Surrogate-model predictions

## orthorhombic MoGe₂(001)/tetragonal SnO₂(110) interface
estimated r2SCAN+rVV10 results
remark: this method failed a lab check: work of separation
work of separation (WoS): 1.98 J/m²

## cubic Th₃P₄(110)/orthorhombic Ag₂SO₄(111) interface
estimated r2SCAN+rVV10 results
work of separation (WoS): 1.99 J/m²

## hexagonal Be(101̄0)/orthorhombic NiGe(001) interface
estimated r2SCAN+rVV10 results
work of separation (WoS): 2.41 J/m²

## Im-3m Na(110) on Fd-3m MgCu2(111)
estimated r2SCAN+rVV10 results
work of separation (WoS): 1.32 J/m²

## Fd-3m LuIr2(100) on I4/mmm Y2BiO2(101)
estimated r2SCAN+rVV10 results
work of separation (WoS): 2.21 J/m²

## t-HfO₂(101)/cubic CoO(100) interface
estimated r2SCAN+rVV10 results
work of separation (WoS): 1.39 J/m²

## cubic LaRh₂(110)/cubic LuRh₂(100) interface
estimated r2SCAN+rVV10 results
work of separation (WoS): 3.53 J/m²

## L12 ThRh₃(100)/tetragonal ZnSnAs₂(100) interface
estimated r2SCAN+rVV10 results
remark: this method failed a lab check: work of separation
work of separation (WoS): 4.03 J/m²

## L12 ScRh₃(100)/orthorhombic Bi₂S₃(100) interface
estimated r2SCAN+rVV10 results
remark: this method failed a lab check: work of separation
work of separation (WoS): 2.07 J/m²

## orthorhombic MgSiN₂(100)/tetragonal RbN₃(101) interface
estimated r2SCAN+rVV10 results
work of separation (WoS): 0.87 J/m²

## hexagonal Re(0001)/monoclinic Cu₆Sn₅(110) interface
estimated r2SCAN+rVV10 results
work of separation (WoS): 3.03 J/m²

## hexagonal MoC(101̄0)/orthorhombic Ru₂Si(010) interface
estimated r2SCAN+rVV10 results
work of separation (WoS): 4.81 J/m²

## hexagonal WC(101̄0)/orthorhombic FeP₂(101) interface
estimated r2SCAN+rVV10 results
remark: this method failed a lab check: work of separation
work of separation (WoS): 3.49 J/m²

## body-centered cubic Li(111)/rhombohedral RbSmSe₂(0001) interface
estimated r2SCAN+rVV10 results
remark: this method failed a lab check: work of separation
work of separation (WoS): 0.31 J/m²

## Al(001) on HfO2(101) (tetragonal zirconia structure)
estimated r2SCAN+rVV10 results
remark: this method failed a lab check: a work of adhesion's change between two substrates
interfacial cleavage energy: 0.84 J/m²

## tetragonal AgAuF₄(100)/tetragonal Sr₂TiO₄(001) interface
estimated r2SCAN+rVV10 results
work of separation (WoS): 0.91 J/m²